| crystal | space group | system | method | remark | result |
|---|---|---|---|---|---|
| TeS₂ | C2/m, #12 | - | ML-r2SCAN+rVV10 | - | volume per atom 27.7 Å3/atom |
| YAgF₄ | I4/mcm, #140 | - | ML-r2SCAN+SOC | - | valence-band spin-splitting coefficient α 0.0000 eV Å |
| BaNaSi₆Ir₂ | P4̄2m, #111 | - | ML-r2SCAN | - | width of the hyperbolic frequency range 0.000 eV |
| GaAl2N3 | Cc | C on N's site | ML-r2SCAN with HSE06 band edges | further charges may be stable | acceptor level (0/−) below Ec 2.98 eV |
| Al₂Ga₃Ge₂ | R3̄m, #166 | - | ML-PBEsol | - | volume per atom 19.1 Å3/atom |
| Mg₃PdCa₂ | P6/mmm, #191 | - | ML-r2SCAN | - | dielectric loss factor ε″ at 633 nm wavelength 5.9 |
| In₀.₄₃₇₅Al₀.₅₆₂₅As₀.₀₆₂₅P₀.₄₃₇₅Sb₀.₅/Al₀.₃₁₂₅Ga₀.₆₈₇₅As₀.₃₇₅Sb₀.₆₂₅ heterojunction, strained to InAs (001) | - | - | ML-HSE06+SOC | - | estimated bandgap of Al₀.₃₁₂₅Ga₀.₆₈₇₅As₀.₃₇₅Sb₀.₆₂₅ 0.76 eV |
| Sn₇Ca₂Ba₇As₈ | Fm3̄m, #225 | - | ML-r2SCAN+rVV10 | - | reflectivity at 633 nm 37.0 % |
| In₅Hg₂Zr₂Ca₂ | P2/m, #10 | - | ML-r2SCAN | - | P-wave velocity VP 3.73 km s⁻¹ |
| V2Nb4Mo3 | P-3m1 | - | ML-r2SCAN | - | imaginary part of the interband dielectric function at 1.25 eV 29.6 |
| Mg₃Sc₁₆Ge₄WC₈ | P6̄m2, #187 | - | ML-r2SCAN | - | g(EF) 0.387 per eV per atom |
| PdMnBa₂O₆ | R3̄, #148 | - | ML-r2SCAN+U | - | transverse acoustic velocity 2.94 km s⁻¹ |